Approximate values from a learned model for possibly hypothetical materials (not calculations).

With ML-r2SCAN+rVV10, we obtain for the (1 1 0) face of orthorhombic CsH2AsO4 (Fdd2, orthorhombic) a VBM depth below vacuum of 6.58 eV.
Calculations on the (11-20) surface of CdHfO3 (P63cm) with ML-r2SCAN+U yield a VBM depth below vacuum of 6.31 eV.
Calculations on the (001) surface of K5Zn4ReO10 (C2) with ML-r2SCAN+rVV10 yield a VBM depth below vacuum of 3.29 eV.
With ML-r2SCAN, we obtain for the (0 1 0) face of orthorhombic LiAl2O2N (Pmc21, orthorhombic) a VBM depth below vacuum of 5.26 eV.
With ML-r2SCAN, we obtain for the (1 1 1) face of orthorhombic Bi3CuGe5MoO18 (Ama2, orthorhombic) a VBM depth below vacuum of 5.47 eV.
Calculations on the (10-12) face of trigonal Bi2Sn2S5 (P-3m1, trigonal) with ML-r2SCAN+rVV10 yield a VBM depth below vacuum of 4.92 eV.
Calculations on the (011) surface of Ga2BiPbWO10 (P-1) with ML-r2SCAN+U+rVV10 yield a VBM depth below vacuum of 7.28 eV.
Calculations on the (0 0 1) face of monoclinic KNdMnWO6 (P21, monoclinic) with ML-r2SCAN+U+rVV10 (remark: 4f levels left out) yield a VBM depth below vacuum of 2.91 eV.
Calculations on the (1 0 0) face of orthorhombic CaInH5 (Pbcm, orthorhombic) with ML-r2SCAN yield a VBM depth below vacuum of 5.73 eV.
Calculations on the (1 0 0) face of monoclinic CuPSe2 (P21/c, monoclinic) with ML-r2SCAN+rVV10 yield a VBM depth below vacuum of 4.97 eV.
Calculations on the (1 0 1) face of monoclinic Hf6ZrSnO16 (P2, monoclinic) with ML-r2SCAN yield a VBM depth below vacuum of 6.96 eV.
With ML-r2SCAN+rVV10, we obtain for the (310) surface of SiS2 (I-43m) a VBM depth below vacuum of 6.36 eV.
Calculations on the (2 1 -1) face of monoclinic Sn3MoO6 (P21/c, monoclinic) with ML-r2SCAN yield a VBM depth below vacuum of 5.10 eV.
With ML-r2SCAN+rVV10, we obtain for the (1 1 -2) face of monoclinic KTlZrS3 (P21/m, monoclinic) a VBM depth below vacuum of 4.75 eV.
With ML-r2SCAN, we obtain for the (3 1 0) face of orthorhombic Bi2GeS5 (Cmc21, orthorhombic) a VBM depth below vacuum of 5.98 eV.
With ML-r2SCAN, we obtain for the (0 1 -1) face of triclinic Bi4Ge6O17Se (P1, triclinic) a VBM depth below vacuum of 6.14 eV.
With ML-r2SCAN+rVV10, we obtain for the (10-12) face of hexagonal WO2 (P63/mmc, hexagonal) a VBM depth below vacuum of 4.99 eV.
With ML-r2SCAN, we obtain for the (0 1 1) face of monoclinic SnB4O7 (Cc, monoclinic) a VBM depth below vacuum of 6.52 eV.
Calculations on the (1 2 1) face of orthorhombic SrFe2OS2 (Pmmn, orthorhombic) with ML-r2SCAN yield a VBM depth below vacuum of 4.10 eV.
Calculations on the (1 0 -1) face of monoclinic Cu2MgSiTe4 (Pc, monoclinic) with ML-r2SCAN+rVV10 yield a VBM depth below vacuum of 4.99 eV.
Calculations on the (10-12) face of trigonal La2WO6 (P-3, trigonal) with ML-r2SCAN yield a VBM depth below vacuum of 6.41 eV.
With ML-LDA, we obtain for the (1 3 1) face of orthorhombic Ba5Nb4In2O18 (Cmmm, orthorhombic) a VBM depth below vacuum of 5.94 eV.
With ML-r2SCAN, we obtain for the (1 1 1) face of cubic Nd3InO6 (Ia-3, cubic) (remark: 4f levels left out) a VBM depth below vacuum of 5.43 eV.
Calculations on the (1 0 0) face of monoclinic Sc2O3 (C2/m, monoclinic) with ML-r2SCAN yield a VBM depth below vacuum of 6.95 eV.